Surrogate-model predictions

At the ML-predicted HSE06 level, the vacancy next to substitutional Al in silicon (Si) shows a binding energy (positive if they attract) (between neutral defects) of 1.76 eV.

At the estimated HSE06 level, the Cu interstitial next to substitutional Zr on the Ga site in beta-gallium(III) oxide shows a binding energy (positive if they attract) (Zr_Ga(+1) + Cu_i(-1) → Zr_Ga–Cu_i(0)) of 0.88 eV.

At the ML-HSE06 level, substitutional Lu on the Si site next to substitutional B on the Si site in alpha-quartz silicon dioxide shows a binding energy (positive if they attract) (Fermi level at the valence band's top) of 1.51 eV.

According to estimated HSE06, Be on Al's site next to Zn on Al's site in α-Al2O3 in R-3c has a binding energy (positive if they attract) (Be_Al(+1) + Zn_Al(+1) → Be_Al–Zn_Al(+2)) of 0.13 eV.

At the surrogate HSE06 level, interstitial Ti next to substitutional Se on the O site in rutile titania shows a binding energy (positive if they attract) (Se_O(0) + Ti_i(+2) → Se_O–Ti_i(+2)) of 0.23 eV.

At the ML-HSE06 level, substitutional Sb on the W site next to substitutional Cu on the W site in 2H-tungsten disulphide in No. 194 shows a binding energy (positive if they attract) (Cu_W(0) + Sb_W(-1) + h⁺ → Cu_W–Sb_W(0)) of 0.29 eV.

At the surrogate HSE06 level, B on Ga's site next to interstitial Mn in zinc-blende GaAs in F-43m shows a binding energy (positive if they attract) (between neutral defects) of 0.21 eV.

At the ML-estimated HSE06 level, interstitial C next to substitutional Se in cubic carbon (C) in No. 227 shows a binding energy (positive if they attract) (Fermi level at the conduction band's bottom) of 4.74 eV.

At the estimated HSE06 level, the F interstitial next to substitutional F on the O site in zinc(II) oxide (ZnO) shows a binding energy (positive if they attract) (between neutral defects) of 3.03 eV.

At the ML-estimated HSE06 level, substitutional P on the N site next to substitutional Na on the Ga site in gallium(III) nitride (GaN) shows a binding energy (positive if they attract) (Na_Ga(-2) + P_N(0) → Na_Ga–P_N(-2)) of -0.22 eV.

At the ML-HSE06 level, interstitial C next to interstitial Li in diamond-cubic Ge in Fd-3m shows a binding energy (positive if they attract) (between neutral defects) of 1.03 eV.

At the ML-estimated HSE06 level, substitutional Mg on the Si site next to substitutional C on the N site in β-silicon nitride shows a binding energy (positive if they attract) (C_N(0) + Mg_Si(-1) → C_N–Mg_Si(-1)) of 0.97 eV.